Machine-learning estimates, not calculations

ML-HSE06 run on monoclinic ZrO2, N replacing an O atom paired with S on the O site finished: binding energy (positive if they attract) (N_O(-1) + S_O(+2) → N_O–S_O(+1)) = 1.78 eV
surrogate HSE06 run on theta-Al2O3, pair made of a substitutional Sr impurity at the Al site and an interstitial vanadium atom finished: complex binding energy for (Sr_Al-vanadium_i)^{0} formed from Sr_Al^{-1} + vanadium_i^{+1} (positive means attraction) = 0.84 eV
ML-estimated HSE06 run on C (Fd-3m), C_i-Co_i pair finished: neutral binding energy = 3.86 eV
ML-HSE06 run on α-quartz SiO2, one Li atom in an interstitial position immediately neighbouring a single Li interstitial finished: binding energy (positive if they attract) (between neutral defects) = 3.75 eV
ML-predicted HSE06 run on zinc-blende BAs, Al on B's site next to N on As's site finished: neutral-state association energy = 1.08 eV
ML-HSE06 run on orthorhombic Si2N2O, Zn_Si-O_i complex finished: binding energy (positive if they attract) (Fermi level at the valence band's top) = 1.01 eV
surrogate HSE06 run on rhombohedral LaAlO3, substitutional P on the O site next to the Co interstitial finished: neutral-state association energy = 2.75 eV
ML-HSE06 run on diamond-cubic Ge (Fd-3m), interstitial Li next to interstitial Na finished: complex binding energy, Li_i(+1) + Na_i(+1) → Li_i–Na_i(+2) = -0.2 eV